Machine-learning estimates, not calculations

| Formula | Symmetry | System | Theory | Result |
|---|---|---|---|---|
| TiO2 | I41/amd | vacancy-mediated Y diffusion, anatase, on Ti's site, paired with a vacancy of Ti, charge -5 | ML-predicted HSE06 | migration energy 2.47 eV |
| monoclinic HfO2 | - | B_int in charge state +1 | ML-estimated HSE06 | migration energy 1.34 eV |
| fcc Ir | - | H(Ir) diffusing via V(Ir) | ML-r2SCAN | migration barrier 1.02 eV |
| Rh | - | Ge(Rh) diffusing via V(Rh), fcc | estimated r2SCAN | kinetic barrier to long-range diffusion 1.53 eV |
| Ni | Fm-3m | substitutional Fe on the Ni sublattice diffusing with a Ni vacancy, fcc | ML-estimated r2SCAN | migration enthalpy 1.19 eV |
| SiC | P63mc | interstitial S atoms carrying total charge -2, 4H | estimated r2SCAN | migration barrier 1.57 eV |
| NiSi | - | vacancy-assisted Mg on Si sites (with V_Si), orthorhombic | ML-estimated r2SCAN | migration barrier 1.95 eV |
| ZnO | P63mc | Ar_i^0, wurtzite | ML-predicted r2SCAN | migration barrier 0.7 eV |
| Al2O3 | - | Re_Al with a neighbouring V_Al with charge +1, corundum | ML-predicted HSE06 | migration barrier 3.12 eV |
| ZrO2 | P42/nmc | interstitial C diffusion, tetragonal, charge -2 | ML-predicted r2SCAN | kinetic barrier to long-range diffusion 1.52 eV |
| ZnTe | - | Sb interstitial carrying total charge +3, zinc-blende | estimated r2SCAN | energy barrier for diffusion (excluding formation) 1.16 eV |
| zircon-type ZrSiO4 | No. 141 | vanadium interstitial migration, charge state +5 | surrogate DFT-r2SCAN | migration barrier 1.07 eV |
| orthorhombic YF3 | - | I_F + V_F complex in the +1 charge state | ML-estimated r2SCAN | diffusion barrier 1.68 eV |
| TaC | Fm-3m | Re migration by the vacancy mechanism, rock-salt, on C's site, paired with a vacancy of C | surrogate r2SCAN | migration enthalpy 4.19 eV |
| zinc-blende AlAs | - | Sr_int in the +2 charge state | ML-predicted HSE06 | activation energy for migration 1.57 eV |
| bulk hexagonal BN | - | Cl_N-V_N pair in the +3 charge state | ML-HSE06 | hopping barrier for long-range diffusion 5.36 eV |
| Si | - | interstitially diffusing Hf with charge +2, diamond-cubic | estimated r2SCAN | diffusion barrier 1.92 eV |
| Ga2O3 | C2/m | As migration by the interstitial mechanism, β-phase, charge +1 | estimated r2SCAN | migration energy 0.6 eV |
| TiN | Fm-3m | As hopping via vacancies, rock-salt, on Ti's site, paired with a vacancy of Ti | surrogate r2SCAN | activation energy for migration 3.5 eV |
| ZnS | - | interstitial F atoms in the -1 charge state, zinc-blende | ML-r2SCAN | long-range migration barrier 1.2 eV |
| SiO2 | P3221 | Y_i in charge state +3, α-quartz | estimated r2SCAN | activation energy for migration 0.58 eV |
| C | - | O_C + V_C complex [+2], diamond-cubic | surrogate HSE06 | migration energy 6.55 eV |
| ZnSe | F-43m | As migration by the interstitial mechanism, zinc-blende, charge +1 | ML-r2SCAN | migration barrier 0.66 eV |
| MgO | Fm-3m | interstitial Cl carrying total charge +1, rock-salt | estimated r2SCAN | energy barrier for diffusion (excluding formation) 1.16 eV |
| WS2 | - | -1 state of As_i, bulk 2H | estimated r2SCAN | migration barrier 0.98 eV |
| NiSi2 | - | vacancy-assisted Ru on Si sites (with V_Si), fluorite-type | ML-r2SCAN | kinetic barrier to long-range diffusion 2.17 eV |
| HfZrO4 | Pc | Cu migration by the interstitial mechanism, ordered ferroelectric, charge +2 | surrogate r2SCAN | migration barrier 1.98 eV |
| GaP | F-43m | As migration by the vacancy mechanism, zinc-blende, on P's site, paired with a vacancy of P, charge -3 | surrogate r2SCAN | migration barrier 2.97 eV |
| SnO | - | Mo interstitial carrying total charge +3, tetragonal | estimated HSE06 | kinetic barrier to long-range diffusion 1.34 eV |
| germanium | - | Br_Ge bound to a nearest-neighbour Ge vacancy carrying total charge -2 | surrogate HSE06 | migration barrier 1.17 eV |
| SnO2 | P42/mnm | vanadium migration by the interstitial mechanism, rutile, charge +1 | ML-predicted DFT-HSE06 | migration barrier 0.92 eV |
| Si3N4 | P63/m | interstitial Zn atom in charge state +2, β-phase | ML-estimated r2SCAN | long-range migration barrier 0.07 eV |